Machine-learning estimates, not calculations

Si, Be_Si-Ge_Si
functional: ML-HSE06
binding energy (positive if they attract) (Be_Si(-2) + Ge_Si(0) → Be_Si–Ge_Si(-2)): -0.01 eV

polar orthorhombic HfO₂ (Pca2₁, #29), Ca_Hf-W_Hf
functional: surrogate HSE06
binding energy (positive if they attract) (Ca_Hf(-2) + W_Hf(+2) → Ca_Hf–W_Hf(0)): 0.98 eV

GaAs, Cu_Ga-Y_Ga
functional: estimated HSE06
binding energy (positive if they attract) (Cu_Ga(-2) + Y_Ga(0) → Cu_Ga–Y_Ga(-2)): 0.08 eV

β-Ga₂O₃, Ca_Ga-W_Ga
functional: ML-estimated HSE06
binding energy (positive if they attract) (between neutral defects): 3.29 eV

4H-SiC (P6₃mc, #186), B_C-Sn_Si
functional: ML-estimated HSE06
binding energy (positive if they attract) (B_C(+1) + Sn_Si(0) → B_C–Sn_Si(+1)): 0.61 eV

AlN, K_Al-Sc_Al
functional: ML-HSE06
binding energy (positive if they attract) (between neutral defects): 0.23 eV

corundum (Al₂O₃), Be_Al-Li_Al
functional: ML-estimated HSE06
binding energy (positive if they attract) (Fermi level at the valence band's top): -0.08 eV

GaN, defect pair of a B-on-Ga substitution and vanadium in an interstitial position
functional: estimated HSE06
binding energy (positive if they attract) (between neutral defects): 1.29 eV

α-quartz SiO2 (P3221), Ca on Si's site next to Ca on Si's site
functional: estimated HSE06
binding energy (positive if they attract) (Ca_Si(0) + Ca_Si(0) → Ca_Si–Ca_Si(0)): 3.8 eV

zinc-blende ZnS (F4̄3m, #216), I_S-Niᵢ
functional: ML-predicted HSE06
binding energy (positive if they attract) (I_S(+1) + Ni_i(0) → I_S–Ni_i(+1)): 0.16 eV

rutile TiO₂ (P4₂/mnm, #136), N_O-Clᵢ
functional: ML-HSE06
binding energy (positive if they attract) (N_O(-1) + Cl_i(0) → N_O–Cl_i(-1)): 0.18 eV

h-boron nitride, zinc substituting for boron paired with a boron vacancy
functional: ML-predicted HSE06
binding energy (positive if they attract) (Fermi level at mid-gap): 1.14 eV

bixbyite In₂O₃, Ge_In-Y_In
functional: ML-predicted HSE06
binding energy (positive if they attract) (Ge_In(+1) + Y_In(0) → Ge_In–Y_In(+1)): 0.08 eV

m-ZrO₂, Li_Zr-Sn_Zr
functional: ML-HSE06
binding energy (positive if they attract) (Fermi level at mid-gap): 0.19 eV

ZnSe, Ca_Zn-Mg_Zn
functional: estimated HSE06
binding energy (positive if they attract) (between neutral defects): 0.03 eV

ZnO, Ba_Zn-Znᵢ
functional: ML-estimated HSE06
binding energy (positive if they attract) (between neutral defects): 0.39 eV

Ge, v_Ge-Naᵢ
functional: ML-HSE06
binding energy (positive if they attract) (Fermi level at mid-gap): 1.05 eV

C (Fd-3m), P on C's site next to interstitial N
functional: ML-estimated HSE06
binding energy (positive if they attract) (P_C(0) + N_i(-1) → P_C–N_i(-1)): 1.56 eV

ordered Hf₀.₅Zr₀.₅O₂ (Pc, #7), N_O-Ti_Zr, atomically ordered alloy
functional: ML-predicted HSE06
binding energy (positive if they attract) (between neutral defects): 0.3 eV

cubic BAs (F4̄3m, #216), v_As-Nᵢ
functional: ML-predicted HSE06
binding energy (positive if they attract) (Fermi level at the conduction band's bottom): 2.47 eV

argutite (GeO₂), Li_Ge-S_O
functional: estimated HSE06
binding energy (positive if they attract) (Li_Ge(+1) + S_O(+4) → Li_Ge–S_O(+5)): 6.26 eV

tetragonal SrTiO₃, Ga_Ti-Re_Ti
functional: ML-predicted HSE06
binding energy (positive if they attract) (Ga_Ti(-1) + Re_Ti(+1) → Ga_Ti–Re_Ti(0)): 0.06 eV

beta-Si₃N₄, O_N-Kᵢ
functional: ML-estimated HSE06
binding energy (positive if they attract) (between neutral defects): 3.16 eV

sinoite (Si₂N₂O), F_O-Zr_Si
functional: surrogate HSE06
binding energy (positive if they attract) (Fermi level at the valence band's top): 0.82 eV

InGaZnO₄ (P2/m, #10), Te_O-Feᵢ, atomically ordered alloy
functional: estimated HSE06
binding energy (positive if they attract) (Fermi level at mid-gap): 0.38 eV